Estimates, from a fitted model

# ML-estimated energy of formation [eV/atom]
Ca$_{0.55}$Y$_{0.26}$F$_{2.45}$ is -3.73
FO is -0.08
As$_3$Co$_2$Ho is -0.69
Mo$_{3.33}$Pt$_{0.67}$ is -0.08
MgBr is -1.37
Au$_3$Cr is -0.03
AlO is -2.82
La$_2$Li is -0.02
LaO2 is -3.27
Yb$_2$BaO$_4$ is -3.55
Al$_5$V$_2$ is -0.26
Sr$_5$P$_3$F is -1.72
gallium trihydride is 0.17
SiAg is 0.09
BaRb$_4$O$_3$ is -1.58
FeMg is 0.06